Values estimated by a neural network:

We ran ML-r2SCAN+D3 on a-Ge–Te–Se (18 at.% Ge, 56 at.% Te and 26 at.% Se) (remark: a learned potential made the glass) and found that its formation energy is 0.0 eV atom⁻¹.